Crystal & Space group & Theory & Plasma energy [eV] \\
\hline
ZrDy2N3 & P-3m1, No. 164 & ML-DFT (r2SCAN) & 4.83 \\
BaIrZr2 & P2_1/m, No. 11 & ML-DFT (r2SCAN) & 2.55 \\